Estimates, from a fitted model

# ML-estimated high-frequency dielectric constant; ML-estimated volume per atom [Å³]; ML-estimated static dielectric constant; ML-estimated melting temperature [K]
Al2B2CaO7, 2.33, 12.84, 5.7, 1800
ZrNO, 6.6, 11.50, 19.9, 2200
CaZn2Cl6, 2.84, 25.6, 6.5, 720
Ge2N, 10.1, 16.49, 15.1, 1100
PdCu2SnSe4, 11.9, 22.9, 13.5, 940
MnAgF3, 2.53, 13.44, 9.8, 1000
Al0.18In0.82N, 6.1, 14.34, 11.6, 1800
Rb2Hg3S4, 5.1, 27.5, 13.3, 970